monoclinic praseodymium titanate, (100) facet, from the bulk band edges by ML-DFT (r2SCAN) (remark: 4f levels left out) → ionization energy 6.08 eV
K₂ZnGe (Cmcm), temperature: 300 by ML-DFT (r2SCAN) → directionally averaged lattice thermal conductivity κ_l at 300 K for a monoisotopic composition (Peierls–Boltzmann equation, r2SCAN) 1.11 W/mK
amorphous C₉₇Zr₃ (mass density 2.289 g cm⁻³) by ML-r2SCAN+rVV10 (remark: a learned potential made the glass) → energy of formation from the elements 0.53 eV atom⁻¹
Ga₆NiSb₃Pd₂ (Cmmm) by ML-DFT (r2SCAN) → estimated E_g 0.00 eV
β-Al0.75Ga1.25O3/β-Al1.5Ga0.5O3 on β-Ga2O3(001) by an ML model of a dielectric-dependent hybrid with spin–orbit coupling (remark: this method failed a lab check) → CBO (β-Al₁.₅Ga₀.₅O₃ − β-Al₀.₇₅Ga₁.₂₅O₃) 0.64 eV
single-layer PtSe₂ contacted by Sc (0001) by ML-r2SCAN+rVV10 → unrelaxed interfacial cleavage energy 3.81 J/m2
orthorhombic Rb₂P₃ (011)/tetragonal AlInP₂ (100) [zincblende (110)] interface by ML-r2SCAN+rVV10 with HSE06 band edges → VBO (Rb₂P₃ − AlInP₂) 0.89 eV
a-Dy₀.₉Nb₀.₁O₁.₆/GaN by ML-r2SCAN with hybrid band edges (remark: a learned potential made the glass; this method failed a lab check; 4f levels left out) → CBO (Dy₀.₉Nb₀.₁O₁.₆ − GaN) 1.35 eV
Zn2B2O5 (P212121) by ML-DFT (r2SCAN) → electronic part of the relative permittivity (ε_el) 3.03
hexagonal NbN (10-10) contact to monoclinic Ba₂ZnO₃ (001), coincidence cell 2 by ML-r2SCAN+rVV10 with HSE06 band edges (remark: this method failed a lab check) → n-type barrier height 1.79 eV
TiGa3 on CdTe(001) by ML-DFT (r2SCAN) → areal energy density of the interface 0.94 J/m2
Sc₂Nb₃Ag₃Te₃S₁₂ (P2₁) by ML-hybrid DFT (HSE06) → estimated E_g 1.00 eV
La₆Sb₂Te₃S (C2/m) by ML-hybrid DFT (HSE06) → estimated E_g 0.00 eV
Mg₅Au₂ (Ibam) by ML-DFT (r2SCAN) → estimated E_g 0.00 eV
MgZn₃S₄ (Pmn2₁) by ML-r2SCAN+rVV10 → estimated E_g 3.12 eV
CsLaSiO4 (P212121), temperature: 300 by ML-DFT (r2SCAN) → directionally averaged lattice thermal conductivity κ_l at 300 K for a monoisotopic composition (Peierls–Boltzmann equation, r2SCAN) 1.50 W/mK
tetragonal Ca₄As₂O (001)/orthorhombic Sb₂Se₃ (100) by ML-r2SCAN+rVV10 (remark: this method failed a lab check) → ideal work of separation (W_sep) 0.51 J/m2
In₅Si₂ (R-3m), (01-15) facet by ML-DFT (r2SCAN) → work function 4.04 eV
monoclinic SrBi₂O₄ (100)/cubic TiC (100) by ML-r2SCAN+rVV10 (remark: this method failed a lab check) → ideal work of separation (W_sep) 0.52 J/m2
Mn2Pt9 (P21/c), (110) surface by ML-DFT (r2SCAN) → γ_surf 1.92 J/m2
Ca₂Zn₂Al (C2/m) by ML-DFT (LDA) → shear modulus of elasticity 23.9 GPa
TiFe₂Pt₃ (Pmmm), (001) facet by ML-DFT-PBEsol → γ_surf 2.30 J/m2
GdZnSbO (P4/nmm) by ML-hybrid DFT (HSE06) → estimated E_g 0.80 eV
junction between LaScO₃ and AgNbO₃ on a (001) LaAl₀.₅Ga₀.₅O₃ substrate by an ML model of a dielectric-dependent hybrid with spin–orbit coupling (remark: this method failed a lab check) → CBO (AgNbO₃ − LaScO₃) -3.24 eV
Zn₃₂TcPbSeS₁₅O₁₉ (P-1) by ML-DFT (r2SCAN) → K_0 94 GPa
HfNi₂Ga–GaSb (110) interface by ML-DFT (r2SCAN) → areal energy density of the interface 0.66 J/m2
Au (001) deposited on BaWO₄ (101) (scheelite type) by ML-r2SCAN+rVV10 with HSE06 band edges → n-type barrier height 3.65 eV
CuAu₃Ge (P2₁/m), (001) facet by ML-DFT (r2SCAN) → work function 4.78 eV
P63/mmc PtSb(10-11) on R-3 CaSnO3(01-12) by ML-r2SCAN+rVV10 with HSE06 band edges (remark: this method failed a lab check) → n-type barrier height 1.65 eV
Zn₂AuSbO₆ (C2/m) by ML-r2SCAN+rVV10 → E_form -1.25 eV atom⁻¹
C₁₄H₆N₆Se (P1) by ML-DFT (r2SCAN) → shear modulus of elasticity 4.9 GPa
amorphous Si70Ta19Sr11 oxide by ML-DFT (r2SCAN) (remark: a learned potential made the glass) → form. energy -2.97 eV atom⁻¹